compound  symmetry  system  method  migration barrier Em [eV]
Li2Mo9Ni2V3  I4/mmm  Mo vacancy hopping, path: the easiest  ML-r²SCAN on a learned potential's paths  1.54
GaMn2Ni  Imm2  Mn vacancy hopping, path: the easiest  ML-r²SCAN on a learned potential's paths  0.82
AlBO3  C2/c  Al vacancy hopping, ion charge: 3, path: the easiest  ML-HSE06 on a learned potential's paths  2.26
NbO4Sc  C2/m  Sc vacancy hopping, ion charge: 3, path: the easiest  ML-r²SCAN on a learned potential's paths  1.86
AsTi3  P6_3/mmc  Ti vacancy hopping, path: the easiest  ML-r²SCAN on a learned potential's paths  0.93
AuSn5Y8  I-4  Y interstitial migration, path: the easiest  ML-r²SCAN on a learned potential's paths  0.87
Al2As4Sr3  C2/c  As vacancy hopping, ion charge: -3, path: the easiest  ML-r²SCAN+rVV10 on a learned potential's paths  0.95
AlRu  P2_13  Al interstitial migration, path: the easiest  ML-r²SCAN on a learned potential's paths  0.40